Surrogate-model predictions

ML-r²SCAN+rVV10 run on Im-3m Nb(110) on P6/mmm ZrB2(0001) finished: work of separation = 5.92 J/m²
ML-r²SCAN+rVV10 run on P6/mmm YGa2(11-20) on P-6m2 MoP(10-11) finished: work of separation = 2.98 J/m²
ML-r²SCAN+rVV10 run on P6/mmm YbSi2(11-20) on a P6_422 TaSi2(0001) substrate finished: work of separation = 2.44 J/m²
ML-r²SCAN+rVV10 run on Pnma IrGe(001) on an I4/mcm Cr5B3(001) substrate finished: work of separation = 4.48 J/m²
ML-r²SCAN+rVV10 run on P6_3/mmc Ti(0001) on a P6_3/mmc Ti3AlC2(0001) substrate finished: work of separation = 4.38 J/m²
ML-r²SCAN+rVV10 run on Ca(001)–Li3PO4(010) interface (remark: this method failed a lab check: a work of adhesion's change between two substrates) finished: work of separation = 0.56 J/m²
ML-r²SCAN+rVV10 run on P-3m1 CaCd2P2(10-11) on a P2_1/c HfO2(10-1) substrate finished: work of separation = 1.01 J/m²
ML-r²SCAN+rVV10 run on Pbcn W2C(010) on a P-31m SrSb2O6(11-20) substrate (remark: this method failed a lab check: work of separation) finished: work of separation = 3.88 J/m²
ML-r²SCAN+rVV10 run on P-62m Pd2Ge(10-10) on a Pm-3n Nb3Ge(110) substrate finished: work of separation = 4.29 J/m²
ML-r²SCAN+rVV10 run on Pnma NiGe(001) on a P4_2/mmc PtS(101) substrate (remark: this method failed a lab check: work of separation) finished: work of separation = 1.84 J/m²
ML-r²SCAN+rVV10 run on Cmcm VB(010) on a Cmcm ZrSi2(010) substrate finished: work of separation = 4.85 J/m²
ML-r²SCAN+rVV10 run on P-6m2 TaN(10-11) on R3m ZrCl2(0001) (remark: this method failed a lab check: work of separation) finished: work of separation = 0.49 J/m²
ML-r²SCAN+rVV10 run on R-3m Ti5Al2C3(0001) on an I4/mmm MoSi2(001) substrate finished: work of separation = 4.39 J/m²
ML-r²SCAN+rVV10 run on P4/nmm LaCuOS(001) on a P4_2/m PdS(001) substrate finished: work of separation = 1.5 J/m²
ML-r²SCAN+rVV10 run on Fm-3m SrF2(111) on a Fm-3m HfO2(110) substrate finished: work of separation = 1.33 J/m²
ML-r²SCAN+rVV10 run on Fm-3m Na2O(110) on a Pm-3m LaAlO3(110) substrate finished: work of separation = 1.58 J/m²
ML-r²SCAN+rVV10 run on Pm-3m ErMg(110) on a P6_222 NbGe2(10-11) substrate finished: work of separation = 2.77 J/m²
ML-r²SCAN+rVV10 run on Ir(001)–TiC(110) interface (remark: this method has passed no lab check, and failed one on pairs that react) finished: work of separation = 5.67 J/m²
ML-r²SCAN+rVV10 run on I-42m V3S(110) on an I4/mcm Zr2Si(001) substrate finished: work of separation = 3.4 J/m²
ML-r²SCAN+rVV10 run on Imma Ca3GeO(110) on Fm-3m CeO2(111) finished: work of separation = 1.83 J/m²
ML-r²SCAN+rVV10 run on P63/mmc Cr2AlC(0001) on P213 CoSi(110) finished: work of separation = 4.26 J/m²
ML-r²SCAN+rVV10 run on P63/mmc Co(0001) on I4/mcm CuAl2(211) finished: work of separation = 3.56 J/m²
ML-r²SCAN+rVV10 run on C2/c Cu6Sn5(110) on Pm-3m FeRh(100) finished: work of separation = 3.22 J/m²
ML-r²SCAN+rVV10 run on P6/mmm ZrB2(11-20) on an I4_1/amd YSi2(001) substrate finished: work of separation = 2.74 J/m²
ML-r²SCAN+rVV10 run on Pnma Sb2Se3(100) on a P4/nmm LaCuOSe(102) substrate finished: work of separation = 0.52 J/m²
ML-r²SCAN+rVV10 run on Nb(110) on AlN(11−20) (wurtzite structure) (remark: this method failed its lab check) finished: work of separation = 2.56 J/m²
ML-r²SCAN+rVV10 run on C2/m Ga4GeO8(20-1) on Fm-3m K2S(111) finished: work of separation = 0.49 J/m²
ML-r²SCAN+rVV10 run on Fm-3m Pt(111) on a Fm-3m Mg2Sn(110) substrate (remark: this method failed a lab check: work of separation) finished: work of separation = 2.97 J/m²
ML-r²SCAN+rVV10 run on Pm-3m Ni3Si(110) on F-43m ZnSe(110) (remark: this method failed a lab check: work of separation) finished: work of separation = 1.87 J/m²
ML-r²SCAN+rVV10 run on C2/c LaNbO4(010) on a Cmc2_1 Rb2S3(010) substrate finished: work of separation = 0.66 J/m²
ML-r²SCAN+rVV10 run on La(001)–Li-ended LiAlO2(101) interface (remark: this method failed a lab check: a work of adhesion's change between two substrates) finished: work of separation = 0.79 J/m²
ML-r²SCAN+rVV10 run on C2/c Cu6Sn5(110) on F-43m GaP(110) (remark: this method failed a lab check: work of separation) finished: work of separation = 1.16 J/m²